Compound	Space group	System	Theory	Result
triclinic C<sub>6</sub>H<sub>6</sub>I<sub>2</sub>N<sub>2</sub>O	No. 2	(011)-oriented surface	ML-r2SCAN+rVV10	surface energy 0.1 J/m²
rhombohedral ordered Bi<sub>3</sub>Sb<sub>1.5</sub>As<sub>0.5</sub>	No. 160	-	ML-HSE06+D3	predicted band gap 0.0 eV
tetragonal KBaAcMoO<sub>6</sub>	No. 129	-	ML-r2SCAN	formation energy -2.8 eV per atom
triclinic MnTaO<sub>3</sub>Cl	No. 2	-	ML-r2SCAN+U	hole mass 10 m_e